Values estimated by a neural network (not simulated directly)

Be$_{15}$O$_{16}$Zn [P$\bar{4}$m2] was studied in ML-r2SCAN, where its modulus of elasticity in shear equals 147 GPa.
Within ML-HSE06+SOC, AlSb/In0.1875Ga0.8125As0.25Sb0.75 on InAs(001) (remark: this method failed a lab check) is found to have a conduction band lineup (In$_{0.1875}$Ga$_{0.8125}$As$_{0.25}$Sb$_{0.75}$ measured from AlSb) of -0.73 eV.
Within ML-r2SCAN, the TlSn–a-HfO$_2$ interface (remark: a learned potential made the glass) is found to have an unrelaxed work of separation of 0.29 J m⁻².
Within ML-r2SCAN+rVV10 with HSE06 band edges, a NbSe$_2$ contact to single-layer HfS$_2$ (remark: this method failed a lab check) is found to have an n-SBH of 0.83 eV.
SrBeSiO4 [Pnma] was studied in ML-r2SCAN (remark: without LO-TO splitting), where its highest optical phonon frequency at Γ equals 1067 cm^-1.
Bi$_2$Te$_3$ (0001) with an Ir (100) overlayer was studied in ML-r2SCAN+rVV10 with HSE06 band edges (remark: this method failed a lab check), where its n-SBH equals -0.56 eV.
Within ML-r2SCAN, GeHf$_2$(100) surface [Pnma] is found to have a H adsorption energy (r2SCAN) of -1.30 eV.
amorphous In75Ag11Si9Ga5 oxide was studied in ML-r2SCAN with HSE06's shift (remark: a learned potential made the glass; this method failed a lab check), where its predicted Tauc gap equals 2.14 eV.